1. Ba2Au3Mg4Bi in P-4m2: ML-DFT-r2SCAN plasma frequency 3.55 eV
2. a-Y0.57Hf0.43O0.753N0.641: ML-r²SCAN+rVV10 (remark: a learned potential made the glass) density 7.08 g/cm³
3. Na2TiS3 in P-421c: ML-DFT-r2SCAN estimated band gap 1.76 eV
4. NaLiAl2TeO3 in I-4: ML-DFT-r2SCAN mean lattice thermal conductivity with one isotope of each element at 300 K by the Boltzmann equation in r2SCAN 4.2 W/(m K)
5. K7SrY14Cu9S30 in P21/c: ML-r²SCAN and r²SCAN+rVV10 static dielectric constant 13.7
6. a-C74Zr17B9: ML-DFT-r2SCAN (remark: a learned potential made the glass) density 5.16 g/cm³
7. Zn2BeWN4 in I-4, (121) slab: ML-DFT-r2SCAN ionization potential 5.50 eV
8. monolayer antimonene on Pb(100): ML-r²SCAN+rVV10 with HSE06 band edges (remark: this method failed a lab check) electron barrier 0.68 eV
9. Ti2Ga on CdS(10-10): ML-r²SCAN with HSE06 band edges (remark: this method failed a lab check) electron barrier 0.06 eV
10. film of In(001) on Cu3TaSe4(110): ML-r²SCAN+rVV10 (remark: this method failed a lab check) work of separation 0.68 J/m²
11. AlTa3O9 in P-6c2: ML-r²SCAN0 electronic permittivity 2.75
12. Ra2Mg(BO3)2 in R-3m, B_Mg defect: ML-r²SCAN with HSE06 band edges (remark: further charges may be stable) transition level above valence band (+1/0) 4.32 eV
13. Ac2AlP3 in Pnma, V_P^{×} defect, P-rich conditions: ML-DFT-r2SCAN formation energy 2.37 eV
14. a-Ge41As15S22Se22: ML-r²SCAN+rVV10 (remark: a learned potential made the glass) formation energy -0.11 eV/atom
15. La3Co2Ge7 in Cmmm: ML-DFT-r2SCAN bulk modulus 91 GPa
16. Ba2CaUS6 in P21/c, S_Ca defect: ML-r²SCAN+rVV10 with HSE06 band edges (remark: further charges may be stable) transition level above valence band (0/-1) 1.54 eV